Machine-learning estimates, not calculations

[ML-predicted r2SCAN] LaAlO3 (space group R-3c), Mn migration by the interstitial mechanism, rhombohedral, charge +1: kinetic barrier to long-range diffusion = 1.44 eV
[surrogate HSE06] diamond, phosphorus on the carbon site next to a chromium atom at an interstitial site (remark: shallow levels aren't counted): +1/0 ionization level above the VBM = 3.26 eV
[surrogate HSE06] beta-Ga2O3 (space group C2/m), C on O's site next to Fe on Ga's site: charge-conserving binding energy for C_O(0) + Fe_Ga(0) → C_O–Fe_Ga(0) = 0.02 eV
[ML-HSE06] monoclinic ZrO2 (space group P21/c), Sr atom occupying a Zr site beside a Sb atom occupying a Zr site: E_B (neutral) = 2.92 eV